These calculated values have been blurred a little, so none is exact

## wurtzite AlN (P63mc), complex of germanium at an aluminum site and yttrium on the aluminum site
approximate HSE06 results
binding energy (positive if they attract) (between neutral defects): 0.59 eV

## monoclinic HfO2 (P21/c), Mg-on-Hf substitution paired with the In_Hf substitutional defect at nearest-neighbour distance
approximate HSE06 results
remark: the host may rearrange around In_Hf–Mg_Hf(0); the host may rearrange around Mg_Hf(+1)
reaction energy gain for In_Hf(-1) + Mg_Hf(+1) → In_Hf–Mg_Hf(0): 1.08 eV

## wurtzite GaN, In on Ga's site next to Li on Ga's site
approximate HSE06 results
fixed-charge binding energy for In_Ga(0) + Li_Ga(-2) → In_Ga–Li_Ga(-2): 0.02 eV

## α-Al2O3, Ga_Al substitutional defect and the Y-on-Al substitution side by side
approximate HSE06 results
charge-neutral pair binding energy: -0.26 eV